Throughout this document, values are a machine-learned model's estimates of what the named functional would produce, not calculations or measurements. Some random noise has been added.

Note that the ML-HSE06 binding energy (energy released when two neutral defects form a neutral pair) for the Cl_i defect as a nearest neighbour of Au at a site normally held by Si in silicon is 0.95 eV.
If you need the interstitial trapping energy (energy before capture minus energy after, neutral charge states throughout) for silicon containing the Hf interstitial attached to a vacancy decorated with one N on adjacent substitutional sites, ML-HSE06 gives about 4.5 eV.
ML-HSE06 | the nearest-neighbour pair of one Pd atom in an interstitial position and substitutional Au in germanium | binding energy (neutral pair relative to its separate neutral parts, positive if bound) | 0.9 eV
If you need the neutral complex binding energy for C on the Ge sublattice and interstitial Cr side by side in SiGe, ML-HSE06 gives 0.4 eV.
Estimated neutral-state binding energy for the nearest-neighbour configuration of Na at a site normally held by Ge and one vanadium atom in an interstitial position in SiGe (F-43m) (ML-HSE06): 2.8 eV.
At the ML-HSE06 level, the capture energy (drop in energy on adding one neutral interstitial to the neutral cluster) for the complex formed when the O_i defect joins a vacancy decorated with two P on adjacent substitutional sites in silicon is about 2.5 eV.
With the ML-HSE06 functional, the pair binding energy (energy of the isolated neutral defects minus that of the neutral pair) for the first-neighbour pair formed by Hf on a host lattice site and the Fe_i defect in germanium works out to 1.23 eV.
